These calculated values have been blurred a little, so none is exact.

Next is a Hf–F defect pair (Hf_La–F_O) in hexagonal La2O3 (remark: a level of Hf_La(0) may be missing), where approximate HSE puts the binding energy (positive if they attract) (F_O(+1) + Hf_La(0) → F_O–Hf_La(+1)) at about -0.02 eV.
If you need the binding energy (positive if they attract) (Al_Hf(+1) + Zr_Hf(0) + h⁺ → Al_Hf–Zr_Hf(+2)) for a Zr–Al defect pair (Zr_Hf–Al_Hf) in o-HfO2 (Pca2_1, orthorhombic) (remark: the host may rearrange around Al_Hf–Zr_Hf(+2); the host may rearrange around Al_Hf(+1)), approximate HSE gives about -0.12 eV.
The approximate HSE data give the binding energy (positive if they attract) (Fermi level at mid-gap) for a B–B defect pair (B_Mg–B_Mg) in periclase (MgO) as about 0.69 eV.
For the binding energy (positive if they attract) (Be_In(-1) + Be_In(-1) → Be_In–Be_In(-2)) for a Be–Be defect pair (Be_In–Be_In) in zinc blende InP (F-43m, cubic), the approximate r²SCAN value is about -0.6 eV.
For an Y–Sr defect pair (Y_La–Sr_La) in hexagonal La2O3, approximate PBE0 gives the binding energy (positive if they attract) (Sr_La(-1) + Y_La(0) → Sr_La–Y_La(-1)) as about 0.60 eV.
[approximate HSE] The binding energy (positive if they attract) (C_N(0) + Si_Ga(+1) → C_N–Si_Ga(+1)) for a Si–C defect pair (Si_Ga–C_N) in wurtzite GaN (P6_3mc, hexagonal) is about 0.23 eV.
If approximate r²SCAN is used for an O–Nb defect pair (O_i–Nb_Hf) in monoclinic HfO2 (P2_1/c, monoclinic), the resulting binding energy (positive if they attract) (Nb_Hf(+1) + O_i(-2) → Nb_Hf–O_i(-1)) is about 0.66 eV.
In the case of a Mg–F defect pair (Mg_In–F_O) in bixbyite In2O3 (Ia-3, cubic), the binding energy (positive if they attract) (Fermi level at the conduction band's bottom) from approximate HSE is 0.79 eV.
Within approximate HSE, the binding energy (positive if they attract) (Fermi level at the valence band's top) for Cd on Ga's site next to Si on Ga's site in wurtzite GaN (P63mc) comes to about -0.14 eV.
For a system consisting of a Li–Ca defect pair (Li_Ga–Ca_Ga) in monoclinic Ga2O3, the approximate PBE0 binding energy (positive if they attract) (Ca_Ga(-1) + Li_Ga(-2) → Ca_Ga–Li_Ga(-3)) is about -0.72 eV.
Within approximate r²SCAN, the binding energy (positive if they attract) (B_Si(-1) + H_i(0) → B_Si–H_i(-1)) for a H–B defect pair (H_i–B_Si) in 4H-SiC comes to 1.49 eV.
If approximate PBE0 is used for a Mo–C defect pair (Mo_In–C_O) in bixbyite In2O3 (remark: C_O–Mo_In(+6) has rearranged away from the named sites; C_O–Mo_In(+6) may not be converged; the host may rearrange around C_O–Mo_In(+6); the host may rearrange around C_O(+4); a level of C_O–Mo_In may be missing), the resulting binding energy (positive if they attract) (C_O(+4) + Mo_In(+2) → C_O–Mo_In(+6)) is -2.8 eV.
The binding energy (positive if they attract) (Fermi level at the valence band's top) for a H–In defect pair (H_i–In_Zn) in cubic ZnSe, according to approximate HSE, is -0.72 eV.
